Estimates, from a fitted model

# ML-estimated highest zone-centre phonon frequency [THz]; ML-estimated formation enthalpy [eV/atom]; ML-estimated volume modulus [GPa]; ML-estimated thermal conductivity [W/(m K)]
Eu2Se3O12: 28.1, -1.68, 49.7, 3.16
Hf3Co2WO11: 25.2, -2.85, 183, 2.72
Cs8HfMo6O24: 28.3, -2.34, 26.5, 1.17
Li2Ba(MoO4)2: 27.8, -2.45, 43.4, 2.01
EuPd: 3.63, -0.76, 57, 17.1
AlGeS3: 14.7, -0.88, 41.3, 2.87
Na3Sc3GaSF13: 19.0, -3.52, 58, 2.07
CeV5Zn2O16: 29.3, -2.47, 82, 2.16
NbGa0.75Sc0.25O4: 26.3, -2.80, 198, 2.23
ZrSb3: 6.01, -0.53, 79, 11.0
Bi4O3: 11.8, -0.84, 69, 5.3
NaSeSnN: 16.9, -0.49, 56, 3.83
ZrAs3NCl10: 18.7, -1.06, 12.6, 0.88
DyPSe4: 13.6, -0.98, 35.7, 1.68
SrAlSnH: 34.5, -0.49, 40.2, 3.87
RbCr(SiO3)2: 31.8, -2.82, 101, 3.45
Sb2W0.3Mo0.7O6: 27.7, -1.71, 48.5, 1.94
GdAsPt: 5.70, -1.26, 112, 8.1
K2Zn2Pt: 6.22, -0.24, 22.7, 31.2
GeCu2Se4: 7.93, -0.27, 47.6, 2.77
Ni0.61Ca0.39O: 16.2, -2.07, 140, 9.8
La2Ir2O7: 19.4, -2.30, 179, 3.16
Sr2FeSe2Cl2O6: 24.0, -1.96, 48.2, 1.48
DyIn12Ru4 (Im-3): 7.11, -0.26, 94, 8.5
Eu2Ir2S7: 11.4, -1.23, 88, 4.34
NaLiF3: 14.9, -2.52, 36.3, 2.62
Gd0.99Eu0.01H3O3: 104, -2.09, 71, 3.16
RbCoN4O6F3 (P21/c): 46.3, -0.87, 19.0, 1.19
InGe7 (Fd-3m): 8.67, 0.03, 67, 8.8
Ca0.6Sr0.4LiF2.8O0.1: 15.6, -3.76, 72, 2.17
RbInSn2: 5.24, -0.23, 20.8, 1.15
GdSb0.9N0.1: 6.80, -1.24, 66, 2.35